Estimates for ideal, clean interfaces

Compound & Functional & Remark & Separation work [J/m2] \\
\hline
Pbcn V2C(010) on R-3c ZnCO3(10-14) & ML-estimated r²SCAN+rVV10 & this method failed a lab check: work of separation & 1.9 \\
I41md NbAs(001) on I4/m Nb5Te4(110) & ML-estimated r²SCAN+rVV10 & - & 2.43 \\
cubic LaMg (110)/cubic Al (100) & ML-estimated r²SCAN+rVV10 & - & 2.12 \\
cubic HfN (100)/tetragonal Hf$_{3}$Ge$_{2}$ (100) & ML-estimated r²SCAN+rVV10 & - & 2.69 \\